C₂₆Fe₂₉NO₆ (P1); ML-r²SCAN+rVV10; estimated energy gap 0.0 eV
Bi₃In₃Ac₂S₁₂(10-2) surface (P2/m); ML-r²SCAN+rVV10; specific surface energy 0.6 J/m^2
a-Sn₀.₅₉W₀.₂₅Sc₀.₁₆O₂.₁₇; ML-r²SCAN+rVV10 (remark: a learned potential made the glass); ΔE_form -2.2 eV per atom
RuZrGe₂(112) surface (P4/nmm); ML-RPBE; RPBE-calculated oxygen adsorption energy ΔE_O* -0.8 eV
C₈H₁₂O₆P₂ (P2₁/c); ML-r2SCAN meta-GGA; static dielectric constant κ 3.7
CuGd₂GeSi₃(021) surface (Cmcm); ML-r2SCAN meta-GGA; WF 4.1 eV
lutetium cobaltite (P6₃/mmc); ML-r2SCAN meta-GGA; static dielectric constant κ 17
Pa₃RbO₈ (R-3m); ML-r2SCAN meta-GGA; static dielectric constant κ 20